Values estimated by a neural network for materials that may not exist.

amorphous Ti63La23Nb14 oxide
functional: ML-r2SCAN+rVV10
remark: a learned potential made the glass
Young's modulus: 104 GPa

ordered Hg₀.₅Zn₀.₅Te [#115], Zn self-interstitial (Znᵢ)
functional: ML-r2SCAN+rVV10 with HSE06 band edges
remark: further charges may be stable
transition level above valence band (+1/0): 0.87 eV

ScB2 on CdS(0001)
functional: ML-r2SCAN with HSE06 band edges
remark: this method failed a lab check
electron barrier: -0.13 eV

KSnBr₂F [#11]
functional: ML-rev-vdW-DF2
predicted band gap: 2.80 eV

TiVRu₂ [#123], (421) face
functional: ML-DFT (PBEsol)
work function: 4.09 eV

Si₂₁As₂₄S₅₅ glass (at.%)
functional: an ML model of a learned potential
density: 2.25 g/cm³

Mg₀.₅₅Y₀.₂₇B₀.₁₈O₀.₄₉N₀.₄₉ glass
functional: ML-r2SCAN with HSE06's shift
remark: a learned potential made the glass; this method failed a lab check
predicted Tauc gap: 3.39 eV

glassy Fe₆₅Co₁₆W₈B₁₁ (at.%)
functional: ML-r2SCAN meta-GGA
remark: a learned potential made the glass; the modulus is about 15% above a fully relaxed glass's
Young's modulus: 166 GPa

Cs₄SrH₆ [#167]
functional: ML-r2SCAN meta-GGA
mean lattice thermal conductivity with one isotope of each element at 300 K by the Boltzmann equation in r2SCAN: 1.08 W/(m K)

MgBe₇Te₈ [#216], substitutional Al impurity at the Be site (Al_{Be}), in the growth that favours it most
functional: ML-r2SCAN+rVV10 with HSE06 band edges
remark: further charges may be stable
formation energy with Fermi level in mid gap: 0.42 eV

Ra₁₁In₆O₃ [#115], neutral O monovacancy (V_{O}), O-rich
functional: ML-r2SCAN meta-GGA
formation energy: 5.66 eV

HfMg3 [Fm-3m]
functional: ML-r2SCAN meta-GGA
bulk modulus: 59 GPa

ThTa₄S₈ [#194], substitutional N impurity at the S site (N_{S})
functional: ML-HSE06 hybrid DFT
remark: further charges may be stable
transition level above valence band (+1/0): 0.01 eV

CdSe/InAlAs (43.75% In) heterostructure, strained to GaSb (110)
functional: ML-HSE06+SOC
remark: this method failed a lab check
electron barrier from the first layer into the second: 0.27 eV

CsPaF₆ [#148]
functional: ML-r2SCAN meta-GGA
remark: without LO-TO splitting
highest zone-center phonon: 591 cm⁻¹

K₅PHClO₅ [#5]
functional: ML-r2SCAN meta-GGA
formation energy: -2.07 eV per atom